Machine-learning estimates, not calculations

We ran ML-predicted DFT-HSE06 on Y incorporated on the Hf sublattice adjacent to Li at an interstitial site in m-HfO2 (remark: shallow levels aren't counted) and found that its (-/0) CTL above the VBM is 5.58 eV.
We ran surrogate DFT-HSE06 on Sn incorporated on the Si sublattice adjacent to a Si-site vacancy in zinc-blende SiC (remark: shallow levels aren't counted) and found that its (-/0) CTL above the VBM is 1.39 eV.